Estimated by a model fitted to DFT

[ML-HSE06] polar orthorhombic HfO2, nearest-neighbor pair of Ti in place of one Hf atom and a Ta_Hf substitution (remark: shallow levels aren't counted): location of ε(+3/+2) above the valence band edge = 0.3 eV